Output of a DFT surrogate

We ran ML-r²SCAN on Ir5Ge3 (Pbam) and found that its estimated band gap is 0.00 eV.
We ran an ML model of a learned potential on amorphous Si39Y37Mg24 oxynitride with 26% N and found that its density is 3.88 g/cm³.
We ran ML-HSE06 on a learned potential's paths on diffusion of interstitial Li in Li2GeSe3 (Cc) (ion charge: 1, path: the easiest) and found that its migration barrier is 0.25 eV.
We ran ML-r²SCAN on Tb2CdS4 (100) (Pnma) and found that its surface energy is 0.63 J/m².
When the (0001) surface of KZr2N3 (P-3m1) is calculated with ML-r²SCAN, the ionization energy is 1.21 eV.
When the a-SiO2/a-HfO2 interface with U–Gd oxide interlayer (cation ratio 50:50) is calculated with ML-r²SCAN (remark: a learned potential made the glass; this method failed a lab check; the HfO2 is largely crystalline), the threshold shift is -0.236 V.
We ran ML-r2SCAN+rVV10 on V (110) on a C54-type TiSi2 (001) substrate (remark: this method failed a lab check) and found that its work of separation is 4.70 J/m².
When SrCdGa3SbS5 (R3m) is calculated with ML-r2SCAN+rVV10 (remark: without LO-TO splitting), the highest zone-center phonon is 368 cm⁻¹.
We ran ML-r²SCAN on the copper–calcium anti-site defect pair in Ca3CuAg2 (Pnma) (charge: 0) and found that its energy to exchange two nearby atoms is 1.67 eV.
When AgIr on top of amorphous ZrO2, interfacial oxygen 4.5 nm⁻² is calculated with ML-r²SCAN (remark: a learned potential made the glass), the unrelaxed work of separation is 2.38 J/m².
We ran an ML model of a learned potential on amorphous Te0.47Al0.35Sc0.18Ox and found that its density is 4.07 g/cm³.
We ran ML-r²SCAN on the (010) surface of MgFeNi2C (Pmmm) and found that its work function is 4.18 eV.
When amorphous Fe0.52Y0.26B0.22 is calculated with ML-r²SCAN (remark: a learned potential made the glass; the modulus is about 15% above a fully relaxed glass's), the Young's modulus is 90 GPa.
We ran ML-r²SCAN on YZr (110) (Pmmn) and found that its surface energy is 1.27 J/m².
When amorphous Sn0.54In0.34Si0.07Ge0.05Ox is calculated with ML-r2SCAN+rVV10 (remark: a learned potential made the glass), the Young's modulus is 114 GPa.
When Pm-3m Ca3SnO(100) on I4/mmm BaO2(001) is calculated with ML-r2SCAN+rVV10 (remark: this method failed a lab check), the work of separation is 1.03 J/m².
We ran ML-r²SCAN on a dilute Au solute in Sn (I41/amd) and found that its heat of solution from its element is 0.14 eV.
When W(110) on MoO2(−101) (tugarinovite structure) is calculated with ML-r2SCAN+rVV10 (remark: this method failed a lab check), the work of separation is 3.02 J/m².
When Ba2Ag6As5 (114) (I4/mmm) is calculated with an ML model of the study of adsorption in HSE06+D4 (starting from r2SCAN's structures), the adsorption energy of H by HSE06+D4 is -0.22 eV.
We ran ML-r²SCAN on Ag3Au3O2 (P4/m) and found that its estimated band gap is 0.00 eV.
When bilayer InBr is calculated with ML-r2SCAN+rVV10 (remark: this method failed a lab check), the work of separation is 0.326 J/m².
We ran ML-PBEsol on the (0001) surface of CoAlCrBSe6 (P-31m) and found that its surface energy is 0.09 J/m².
We ran ML-r2SCAN+rVV10 on amorphous La0.64Ba0.2Nb0.16Ox (remark: a learned potential made the glass) and found that its Young's modulus is 66 GPa.
We ran ML-HSE06 with spin–orbit coupling on a Ga0.6875In0.3125As/GaSb0.125As0.875 heterostructure (substrate: Hg0.125Mg0.875Se(001)) (remark: this method failed a lab check) and found that its electron barrier from the first layer into the second is 0.19 eV.
When bilayer CoSe is calculated with ML-r2SCAN+rVV10 (remark: this method failed a lab check), the work of separation is 0.380 J/m².
We ran ML-r2SCAN+rVV10 and HSE06 on Ca4P2Se (C2/c) and found that its static dielectric constant is 15.2.
When amorphous W0.63Y0.37Ox is calculated with ML-r2SCAN+rVV10 (remark: a learned potential made the glass), the Young's modulus is 51.2 GPa.
When a KTaO3/SrZrO3 heterostructure (substrate: SrTiO3(001)) is calculated with an ML model of a dielectric-dependent hybrid with spin–orbit coupling (remark: this method failed a lab check), the electron barrier from the first layer into the second is 1.93 eV.
We ran ML-r²SCAN on Sr2TaN3 (C2/c) and found that its mean linear thermal expansion at 300 K is 9.9 ppm/K.
We ran ML-r2SCAN+rVV10 on Nb4MoS10 (R3m) and found that its bulk modulus is 54 GPa.
We ran ML-r²SCAN on the (0001) surface of CsBa30Te30Cl (R-3) and found that its surface energy is 0.34 J/m².
When the AlGaN2 (0001)/NbCo2 interface is calculated with ML-r2SCAN with HSE06 band edges (remark: this method failed a lab check), the electron barrier is 1.55 eV.